an ML model of the study of adsorption in HSE06+D4 (starting from r2SCAN's structures) predicts that the (001) facet of orthorhombic MnSc2Ge3 (manganese scandium germanide) (space group Cmmm) has a H* adsorption energy ΔE_ads (hybrid DFT, HSE06+D4) of -0.80 eV. ML-RPBE gives the (10-10) facet of hexagonal La3RhIn2Al3 intermetallic (space group P-62m) an E_ads of CO (RPBE) of -1.27 eV. ML-r2SCAN meta-GGA predicts that the (10-12) surface of Ti2SiB2 (space group P63/mmc) has a r²SCAN adsorption energy of Cl of -2.63 eV. ML-RPBE predicts that the (01-12) facet of rhombohedral Rh4TcO8 (rhodium technetium oxide) (space group R-3m) has an energy of chlorine adsorption with the revised Perdew–Burke–Ernzerhof (RPBE) functional of -0.58 eV. an ML model of the study of adsorption in HSE06 (starting from r2SCAN's structures) predicts that the (011) facet of orthorhombic SrHf2O5 (strontium hafnium oxide) (space group Amm2) has an energy of adsorption of CO from the Heyd–Scuseria–Ernzerhof (HSE06) functional of -0.59 eV. an ML model of the study of adsorption in HSE06 (starting from r2SCAN's structures) gives the (132) facet of orthorhombic Er12FeRu12Pb3 intermetallic (space group Pmm2) a S adsorption energy (HSE06) of -3.18 eV. ML-r2SCAN meta-GGA gives the (001) surface of Ca2Ni3Ga2 (space group Pmma) a NH3 adsorption energy using the regularized-restored SCAN (r²SCAN) functional of -0.78 eV. ML-RPBE predicts that the (001) facet of monoclinic Er2CoSn2 intermetallic (space group C2/m) has an energy of nitrogen adsorption with the revised Perdew–Burke–Ernzerhof (RPBE) functional of -0.80 eV. an ML model of the study of adsorption in HSE06 (starting from r2SCAN's structures) predicts that the (010) surface of CaAg4Ga2 (space group P222) has an energy of adsorption of HCOO from the Heyd–Scuseria–Ernzerhof (HSE06) functional of -2.56 eV. ML-RPBE gives the (001) facet of monoclinic La3Mg7Os4 intermetallic (space group C2/m) an energy of chlorine adsorption with the revised Perdew–Burke–Ernzerhof (RPBE) functional of -2.21 eV. an ML model of the study of adsorption in HSE06+D4 (starting from r2SCAN's structures) gives the (100) facet of cubic LaY2Ga9P12 (lanthanum yttrium gallium phosphide) (space group P-43m) a H* adsorption energy ΔE_ads (hybrid DFT, HSE06+D4) of -0.21 eV. ML-r2SCAN meta-GGA predicts that the (101) facet of tetragonal Sc3WN4 (scandium tungsten nitride) (space group I4/mmm) has an OH adsorption energy using the regularized-restored SCAN (r²SCAN) functional of -2.24 eV. ML-r2SCAN meta-GGA gives the (110) facet of orthorhombic PuTi4 intermetallic (space group Imma) a r²SCAN adsorption energy of Cl of -2.90 eV. ML-r2SCAN meta-GGA predicts that the (001) facet of tetragonal Sm4FeTe3 (samarium iron telluride) (space group I4/mmm) has a r²SCAN adsorption energy of H of -0.57 eV. an ML model of the study of adsorption in HSE06 (starting from r2SCAN+rVV10's structures) gives the orthorhombic Ti6SiC4 (100) surface (space group Cmcm) an energy of adsorption of CO from the Heyd–Scuseria–Ernzerhof (HSE06) functional of -3.04 eV. ML-r2SCAN meta-GGA predicts that the (30-1) facet of monoclinic Mg4RuIr3Ge4 (magnesium ruthenium iridium germanide) (space group C2/m) has a r²SCAN adsorption energy of H of -0.80 eV. an ML model of the study of adsorption in HSE06 (starting from r2SCAN's structures) gives the (0001) surface of LaCeH2S2 (space group P-6m2) a S adsorption energy (HSE06) of -1.16 eV. ML-r2SCAN meta-GGA gives the (30-31) facet of hexagonal CrB2 (chromium boride) (space group P6/mmm) an OOH adsorption energy using the regularized-restored SCAN (r²SCAN) functional of 2.60 eV. ML-RPBE gives the (11-20) facet of hexagonal MgCu3 intermetallic (space group P6_3/mmc) an energy of hydrogen adsorption with the revised Perdew–Burke–Ernzerhof (RPBE) functional of -0.16 eV. an ML model of the study of adsorption in HSE06 (starting from r2SCAN+rVV10's structures) predicts that the (110) facet of orthorhombic Pt31RhS32 (platinum rhodium sulfide) (space group Pmn2_1) has a S adsorption energy (HSE06) of -0.53 eV. ML-r2SCAN meta-GGA predicts that the (11-21) facet of hexagonal HoCuTi intermetallic (space group P-62m) has a r²SCAN adsorption energy of H of -1.20 eV. ML-r2SCAN meta-GGA predicts that the (100) surface of SrTh3Tb4 (space group Pm-3m) has a r²SCAN adsorption energy of S of -3.88 eV. an ML model of the study of adsorption in HSE06 (starting from r2SCAN's structures) predicts that the hexagonal Lu3CoCu5GeAu6 (0001) surface (space group P-6m2) has an energy of adsorption of OH from the Heyd–Scuseria–Ernzerhof (HSE06) functional of -1.05 eV. ML-r2SCAN meta-GGA predicts that the (110) facet of tetragonal Sn2C (tin carbide) (space group P4_2/mnm) has a r²SCAN adsorption energy of H of -0.36 eV.